Source of all values: a machine-learned model estimating the named method's output, not calculations or measurements. Some random noise has been added.

Q: What is the ML-predicted HSE06 interstitial trapping energy for the Mo interstitial bound to a monovacancy with two N substituted in its first shell in Ge (remark: all defects neutral)? A: 3.5 eV.
In this work, the binding energy (cost of moving the two defects far apart, all species neutral) for the N-on-Ge substitution adjacent to Li at an interstitial site in SiGe, ordered as zinc blende (the real alloy is random) at the ML-predicted HSE06 level is about 0.9 eV.
For Ta substituting for Ge next to one O atom in place of a host Ge atom in Ge (Fd-3m), we find the ML-predicted HSE06 pair stabilization energy (energy saved by combining two neutral defects into a neutral complex) to be 2.7 eV.
When the 1NN complex of vanadium substituting for Si with Li at a site normally held by Ge in SiGe (F-43m) (remark: all defects neutral) is treated with ML-predicted HSE06, the pairwise binding energy is about 2.6 eV.
As for interstitial Nb as a nearest neighbour of substitutional In on the Si site in silicon, the binding energy (energy released when two neutral defects form a neutral pair) with ML-predicted HSE06 comes out at about 1.4 eV.
With ML-predicted HSE06, the pair dissociation energy (energy needed to split the neutral pair into isolated neutral defects) for the Cu interstitial and the Si vacancy on neighbouring sites in SiGe (F-43m) is 3.4 eV.
Density functional theory with ML-predicted HSE06 puts the neutral-state binding energy for the vanadium-on-Ge substitution immediately neighbouring an extra Ni atom between lattice sites in germanium at 0.98 eV.
Entry for a complex of one Bi atom in place of a host Si atom and one Fe atom in place of a host Ge atom at nearest-neighbour separation in SiGe, ordered as zinc blende (the real alloy is random): ML-predicted HSE06 defect binding energy (pair and separate parts all uncharged, positive means bound) = 1.95 eV.
In the case of SiGe (F-43m) containing an extra Ta atom between lattice sites and substitutional Cd on the Ge site as nearest neighbours, the pair binding energy (energy of the isolated neutral defects minus that of the neutral pair) from ML-predicted HSE06 is 1.94 eV.
Going by ML-predicted HSE06, the full dissociation energy (cost of separating the cluster into a vacancy and individual dopants, all neutral) for the vacancy-dopant cluster Se3PV in Ge should be about 8.2 eV.
The entry for a vacant site bordered by two Ga and two N in substitutional positions in Si (Fd-3m) records the ML-predicted HSE06 cluster binding energy (isolated neutral vacancy and dopants minus the neutral cluster) as about 7.3 eV.
ML-predicted HSE06 pairwise binding energy for a substitutional N atom in the first coordination shell of an extra Co atom between lattice sites in silicon (remark: all defects neutral): 1.64 eV.
Note on SiGe, ordered as zinc blende (the real alloy is random) with the Au-on-Ge substitution sitting right next to the Cu-on-Si substitution: defect binding energy (pair and separate parts all uncharged, positive means bound) with ML-predicted HSE06 is 0.6 eV.
Entry for substitutional Br and the Cr_Ge substitutional defect side by side in Ge: ML-predicted HSE06 neutral binding energy (referenced to the two isolated neutral defects, positive if pairing is favoured) = 1.17 eV.
For a system consisting of a single Cu interstitial bound to a single As4V defect in Si, the ML-predicted HSE06 neutral-interstitial binding energy is about 3.3 eV.
Evaluating the binding energy for a defect pair in Ge (Fd-3m) with N at a site normally held by Ge next to Ru substituting for Ge (remark: all defects neutral) with ML-predicted HSE06 gives 1.2 eV.
